Estimated by a model fitted to DFT

Cmcm NbB(010) on Cmcm YSi(010) | estimated r2SCAN+rVV10 | interfacial work of separation: 2.65 J m-2
3C-Ag(110) deposited on face-centered cubic Rh(111) | estimated r2SCAN+rVV10 | interfacial work of separation: 2.82 J m-2
body-centered cubic Ta(100) deposited on tetragonal Hf2Ge(211) | estimated r2SCAN+rVV10 | interfacial work of separation: 3.8 J m-2
orthorhombic RuB2(001) deposited on tetragonal TaAs(103) | estimated r2SCAN+rVV10 | interfacial work of separation: 2.73 J m-2
cubic GeTe(100) deposited on tetragonal Na2HgO2(001) | estimated r2SCAN+rVV10 | interfacial work of separation: 0.28 J m-2
Pm-3m FeNi3(110) on Cmcm TiSi2(010) | estimated r2SCAN+rVV10 | interfacial work of separation: 5.02 J m-2
NaCl-type LiI(100) deposited on sodalite-type Ca4Al6O13(100) | estimated r2SCAN+rVV10 | interfacial work of separation: 0.89 J m-2
ε-Ni3N(11-21) deposited on face-centered cubic Au(110) | estimated r2SCAN+rVV10 | interfacial work of separation: 2.74 J m-2